ML estimates for known or invented materials (not calculations).

formula  space group  system  theory  remark  result
ordered Ba0.5Sr1.5Sn  Pmc2_1, No. 26  -  ML-DFT (r2SCAN)  -  electronic part of the relative permittivity (εel) 14.0
strontium titanium nitride (Sr5Ti2N6)  C2/c, No. 15  -  ML-DFT (r2SCAN)  -  mh* 3.5 mₑ
Sc6Mo2TeO18  P1  -  ML-DFT (r2SCAN)  -  E_form -2.94 eV per atom
Ge0.45Si0.1Se0.45 glass  -  -  ML-r2SCAN+rVV10  a learned potential made the glass  mass density 4.51 g/cm3
CaGe2O5  P-1, No. 2  N_{O}  ML-hybrid DFT (HSE06)  further charges may be stable  (0/-) charge transition level above the VBM 2.08 eV
BaCu2AsSe4  I222  -  ML-r2SCAN+rVV10  -  bulk elastic modulus 38.6 GPa
calcium hafnium selenide (CaHfSe3)  C2/m, No. 12  (10-1) facet  ML-DFT (r2SCAN)  -  surface energy γ 0.36 J/m^2
cesium scandium zirconium nitride (CsSc4Zr2N7)  R-3m, No. 166  -  ML-DFT (r2SCAN)  -  shear modulus G 105 GPa
TiO(SO4)  C2/c  -  ML-hybrid DFT (HSE06)  -  predicted bandgap 4.32 eV
As0.08Te0.7Se0.22 glass  -  -  ML-r2SCAN+rVV10  a learned potential made the glass  formation energy per atom (E_form) 0.10 eV per atom
(010) ZnSnAsP surface  Cc, No. 9  -  ML-r2SCAN+rVV10  -  surface energy γ 0.87 J/m^2
Ti  Fm-3m, No. 225  dilute solid solution of scandium  ML-DFT (r2SCAN)  -  enthalpy of solution from the pure element 0.52 eV
Co2FeSi(111) on a Ho2O2Se(0001) substrate  -  -  ML-r2SCAN+rVV10  this method failed a lab check  work per unit area to separate the interface into two free surfaces 1.97 J/m^2
In0.5Al0.0625Ga0.4375As/In0.9375Ga0.0625P heterojunction on InP(001)  -  -  ML-HSE06 with spin–orbit coupling  this method failed a lab check  band offset VBM(In0.5Al0.0625Ga0.4375As) − VBM(In0.9375Ga0.0625P) 0.39 eV
bilayer CuO2  -  -  ML-r2SCAN+rVV10  this method failed a lab check  energy per unit area required to separate the layers 0.478 J/m^2
potassium aluminum selenide (KAlSe2)  Fddd, No. 70  evaluated at temperature T = 300 K  ML-r2SCAN+rVV10  -  isotopically pure lattice thermal conductivity 0.93 W/(m·K)